# Surrogate-model predictions for known or invented materials (not calculations)

Calculations on BaHSi2B2O8F (space group P1, No. 1) with ML-DFT (r2SCAN) yield an electronic dielectric permittivity εel (r2SCAN meta-GGA) of 2.61. With ML-hybrid DFT (HSE06), we obtain for Mg3PN (space group C222, No. 21) an electronic dielectric constant of 6.97. Calculations on Na4BeBSi4O12Cl (space group I-4, No. 82) with ML-hybrid DFT (HSE06) yield an electronic dielectric constant of 2.26. With ML-r2SCAN and r2SCAN+rVV10, we obtain for BaScAgTe2Se (space group Cmcm, No. 63) an electronic dielectric constant of 8.8.